Output of a DFT surrogate:

Sc5SeS4 (Immm) by ML-r2SCAN, quasi-harmonic to first order → mean linear thermal expansion coefficient at 300 K from r2SCAN 13.6 ppm/°C